In0.9375Ga0.0625As/In0.25Al0.75As0.75Sb0.25 on GaSb(001) by ML-HSE06 with spin–orbit coupling (remark: this method failed a lab check) → electron barrier from the first layer into the second 1.0 eV
In0.75Al0.25As/In0.9375Ga0.0625As on InAs(001) by ML-HSE06 with spin–orbit coupling (remark: this method failed a lab check) → electron barrier from the first layer into the second -0.3 eV